Neural-network predictions for known or invented materials (not simulated directly)

According to ML-DFT-r2SCAN, Au3Ga on amorphous Al2O3 (remark: a learned potential made the glass) has an unrelaxed work of adhesion of 0.84 J/m².